Estimates, from a fitted model

# ML-estimated band gap [electron-volts]; ML-estimated shear modulus [GPa]; ML-estimated Debye temperature θ_D [K]; ML-estimated highest optical phonon frequency [cm-1]; ML-estimated temperature of fusion [kelvin]
CdCl1.96F0.04, 5.95 10.9 183 247 860
BaSbH8O4F5, 5.21 11.5 271 2526 536
H2CaPt2C8N8, 4.04 9.1 210 3123 642
CsGa2NaSe4, 2.75 11.1 174 293 1038
Ba3Cu3Y4Se12, 1.80 26.2 227 208 1515
Pb2.03Sn0.97O4, 2.63 28.1 239 655 1201
AlIn2O3, 2.17 43.6 370 691 1519
Rb0.9Ga0.1CuZrS3 (Cmcm, #63), 1.39 25.3 259 354 1338
Sm0.6Nd0.4ScO3, 5.37 87 511 681 2370
Ba3AlCrO6, 2.72 52 368 720 2001
Mg0.97Ca0.03SiN2, 5.54 107 870 990 2037
Zn4As2Cl3, 2.12 18.4 233 293 933
ordered Bi2Se1.5S1.5, 0.75 19.2 178 251 997
Ho1.6Tm0.4SiO5, 6.55 70 438 995 2242
Gd2SSe2, 2.03 32.8 241 266 1821
TbIn3Se6, 1.00 21.4 203 222 1269